Machine-learning estimates, not calculations

compound; functional; remark; result
orthorhombic Ru5Si3(010) on hexagonal TiB2(10-12); surrogate r2SCAN+rVV10; -; ideal work of separation (W_sep) 4.9 J/m^2
cubic perovskite KTaO3(110) on orthorhombic LaScO3(100); surrogate r2SCAN+rVV10; -; ideal work of separation (W_sep) 2.9 J/m^2
body-centered cubic Li(110) on monoclinic Ta2Te3(20-1); surrogate r2SCAN+rVV10; -; ideal work of separation (W_sep) 1.3 J/m^2
C2/m NbSb2(001) on P-31m SrSb2O6(10-11); surrogate r2SCAN+rVV10; this method failed a lab check: work of separation; ideal work of separation (W_sep) 2.7 J/m^2
Ru(0001) coating on Zr-terminated SrZrO3(010); surrogate r2SCAN+rVV10; this method failed a lab check: a work of adhesion's change between two substrates; separation work 1.7 J/m^2
γ-Ni(111) on chalcopyrite AgGaTe2(110); surrogate r2SCAN+rVV10; this method failed a lab check: work of separation; ideal work of separation (W_sep) 1.7 J/m^2
I41/a CaWO4(112) on R-3m SrZrN2(10-14); surrogate r2SCAN+rVV10; -; ideal work of separation (W_sep) 0.9 J/m^2
orthorhombic Ru2Si(100) on orthorhombic ScGe2(010); surrogate r2SCAN+rVV10; -; ideal work of separation (W_sep) 4.8 J/m^2
tetragonal Hf2Ge(112) on MgCu2-type HfMo2(111); surrogate r2SCAN+rVV10; -; ideal work of separation (W_sep) 5.4 J/m^2
orthorhombic Zr3AlN(001) on rhombohedral RbLaS2(10-11); surrogate r2SCAN+rVV10; this method failed a lab check: work of separation; ideal work of separation (W_sep) 1 J/m^2
orthorhombic AuSn4(010) on bcc Cr(100); surrogate r2SCAN+rVV10; -; ideal work of separation (W_sep) 2.6 J/m^2
hexagonal TiB2(0001) on cubic ThN(100); surrogate r2SCAN+rVV10; -; ideal work of separation (W_sep) 3.6 J/m^2
3C-Ag(110) on cubic perovskite KMgH3(100); surrogate r2SCAN+rVV10; this method failed a lab check: work of separation; ideal work of separation (W_sep) 0.7 J/m^2
orthorhombic Ir2Si(010) on cubic LaRh2(110); surrogate r2SCAN+rVV10; -; ideal work of separation (W_sep) 3.9 J/m^2
Pm-3m YMg(100) on Fm-3m ZrB12(100); surrogate r2SCAN+rVV10; -; ideal work of separation (W_sep) 3.9 J/m^2
Immm Ti3B4(001) on P63/mmc InGaO3(10-10); surrogate r2SCAN+rVV10; this method failed a lab check: work of separation; ideal work of separation (W_sep) 2.3 J/m^2